Learned estimates of DFT results (not first-principles results):

Q: What does ML-r²SCAN give for Pt5ScY4 (P4/mmm)?
A: The plasma frequency is 6.08 eV.

Task: estimate the ML-r²SCAN result for Ga2Ru3Mg2 (R-3m).
Answer: plasma frequency 3.57 eV

Task: estimate the ML-r²SCAN result for AgPd3Ca2 (R-3m).
Answer: plasma frequency 4.30 eV

Task: estimate the ML-r²SCAN result for S2Ni3CuHf4 (P-4m2).
Answer: plasma frequency 3.32 eV

Task: estimate the ML-r²SCAN result for Mg8AgIr3Rh4 (P4/mmm).
Answer: plasma frequency 5.67 eV

Task: estimate the ML-r²SCAN result for Bi2MnLa (Pmm2).
Answer: plasma frequency 2.88 eV

Task: estimate the ML-r²SCAN result for Au3Sn2Ag2Cd2Mg6 (P-62m).
Answer: plasma frequency 5.19 eV

Task: estimate the ML-r²SCAN result for Al2TaTi (Pmmn).
Answer: plasma frequency 4.07 eV

Task: estimate the ML-r²SCAN result for Zr2Nb3Cu2Ni3Ru2 (R3m).
Answer: plasma frequency 2.39 eV

Q: What does ML-r²SCAN give for CdNb14B3Sb4 (Fm-3)?
A: The plasma frequency is 2.10 eV.

Task: estimate the ML-r²SCAN result for Ir9RuHf2 (P4/mmm).
Answer: plasma frequency 5.03 eV

Q: What does ML-r²SCAN give for TbPd9Si4 (I4/mcm)?
A: The plasma frequency is 2.96 eV.